Cd$_{0.625}$Mg$_{0.375}$S$_{0.1875}$Se$_{0.8125}$/GaP$_{0.4375}$As$_{0.5625}$ heterojunction, coherently strained to (001)-oriented GaAs by ML-HSE06 + spin-orbit coupling (remark: this method failed a lab check) -> conduction band offset of GaAs$_{0.5625}$P$_{0.4375}$ with respect to Cd$_{0.625}$Mg$_{0.375}$S$_{0.1875}$Se$_{0.8125}$ 0.51 eV
InSb$_{0.5}$P$_{0.5}$/In$_{0.875}$Al$_{0.125}$As$_{0.625}$Sb$_{0.375}$ heterojunction, coherently strained to (001)-oriented GaAs by ML-HSE06 + spin-orbit coupling (remark: this method failed a lab check) -> conduction band offset of In$_{0.875}$Al$_{0.125}$As$_{0.625}$Sb$_{0.375}$ with respect to InP$_{0.5}$Sb$_{0.5}$ -0.08 eV
Ga$_{0.5625}$In$_{0.4375}$As/GaSb$_{0.0625}$As$_{0.9375}$ heterojunction, coherently strained to (110)-oriented GaAs by ML-HSE06 + spin-orbit coupling (remark: this method failed a lab check) -> conduction band offset of GaAs$_{0.9375}$Sb$_{0.0625}$ with respect to In$_{0.4375}$Ga$_{0.5625}$As 0.24 eV
In$_{0.1875}$Al$_{0.125}$Ga$_{0.6875}$As$_{0.375}$P$_{0.625}$/AlSb$_{0.375}$As$_{0.625}$ heterojunction, coherently strained to (001)-oriented GaAs by ML-HSE06 + spin-orbit coupling (remark: this method failed a lab check) -> conduction band offset of AlAs$_{0.625}$Sb$_{0.375}$ with respect to In$_{0.1875}$Al$_{0.125}$Ga$_{0.6875}$As$_{0.375}$P$_{0.625}$ -0.22 eV
In$_{0.9375}$Al$_{0.0625}$As$_{0.25}$P$_{0.75}$/Al$_{0.125}$Ga$_{0.875}$As$_{0.125}$Sb$_{0.875}$ heterojunction, coherently strained to (001)-oriented InP by ML-HSE06 + spin-orbit coupling (remark: this method failed a lab check) -> conduction band offset of Al$_{0.125}$Ga$_{0.875}$As$_{0.125}$Sb$_{0.875}$ with respect to In$_{0.9375}$Al$_{0.0625}$As$_{0.25}$P$_{0.75}$ 0.58 eV
InP$_{0.25}$As$_{0.75}$/Al$_{0.5625}$Ga$_{0.4375}$As$_{0.1875}$Sb$_{0.8125}$ heterojunction, coherently strained to (001)-oriented GaSb by ML-HSE06 + spin-orbit coupling (remark: this method failed a lab check) -> conduction band offset of Al$_{0.5625}$Ga$_{0.4375}$As$_{0.1875}$Sb$_{0.8125}$ with respect to InAs$_{0.75}$P$_{0.25}$ 1.14 eV
AlP$_{0.6875}$As$_{0.3125}$/Ga$_{0.9375}$In$_{0.0625}$As heterojunction, coherently strained to (110)-oriented Ge by ML-HSE06 + spin-orbit coupling (remark: this method failed a lab check) -> conduction band offset of In$_{0.0625}$Ga$_{0.9375}$As with respect to AlAs$_{0.3125}$P$_{0.6875}$ 0.04 eV
In$_{0.4375}$Ga$_{0.5625}$As$_{0.9375}$Sb$_{0.0625}$/AlAs heterojunction, coherently strained to (001)-oriented GaAs by ML-HSE06 + spin-orbit coupling (remark: this method failed a lab check) -> conduction band offset of AlAs with respect to In$_{0.4375}$Ga$_{0.5625}$As$_{0.9375}$Sb$_{0.0625}$ 0.47 eV
Ga$_{0.0625}$In$_{0.9375}$P/In$_{0.125}$Al$_{0.375}$Ga$_{0.5}$As$_{0.8125}$Sb$_{0.1875}$ heterojunction, coherently strained to (001)-oriented GaAs by ML-HSE06 + spin-orbit coupling (remark: this method failed a lab check) -> conduction band offset of In$_{0.125}$Al$_{0.375}$Ga$_{0.5}$As$_{0.8125}$Sb$_{0.1875}$ with respect to In$_{0.9375}$Ga$_{0.0625}$P 0.42 eV
InSb$_{0.125}$As$_{0.875}$/Ga$_{0.1875}$In$_{0.8125}$As heterojunction, coherently strained to (110)-oriented InP by ML-HSE06 + spin-orbit coupling (remark: this method failed a lab check) -> conduction band offset of In$_{0.8125}$Ga$_{0.1875}$As with respect to InAs$_{0.875}$Sb$_{0.125}$ 0.00 eV
Al$_{0.125}$In$_{0.875}$As/Ga$_{0.75}$Al$_{0.25}$Sb heterojunction, coherently strained to (001)-oriented GaSb by ML-HSE06 + spin-orbit coupling (remark: this method failed a lab check) -> conduction band offset of Al$_{0.25}$Ga$_{0.75}$Sb with respect to In$_{0.875}$Al$_{0.125}$As 0.94 eV
In$_{0.3125}$Ga$_{0.6875}$As$_{0.1875}$Sb$_{0.8125}$/Zn$_{0.375}$Cd$_{0.125}$Mg$_{0.5}$S heterojunction, coherently strained to (001)-oriented In$_{0.625}$Al$_{0.375}$As by ML-HSE06 + spin-orbit coupling (remark: this method failed a lab check) -> conduction band offset of Zn$_{0.375}$Cd$_{0.125}$Mg$_{0.5}$S with respect to In$_{0.3125}$Ga$_{0.6875}$As$_{0.1875}$Sb$_{0.8125}$ 0.24 eV